Approximate values from a learned model for materials that may not exist.

formula & space group & case & functional & isotope-pure lattice thermal conductivity (LTC) [W/(m K)] \\
\hline
Cl1 Lu1 O4 W1 & No. 2 & temperature: 300 K & ML-r2SCAN & 2.35 \\